Task: estimate the ML-DFT (r2SCAN) result for TiGaPdAu (P4/mmm).
Answer: estimated E_gap 0.00 eV